# Properties predicted by machine learning for known or invented materials

- Cs6La2NiSe2Cl2O4 in P1: ML-r2SCAN spacing of the two lowest conduction bands in the spin channel of the CBM 0.2 eV
- La4Gd2Mg4Cd2O21 in I-4: ML-r²SCAN+U spacing of the two lowest conduction bands in the spin channel of the CBM 0.1 eV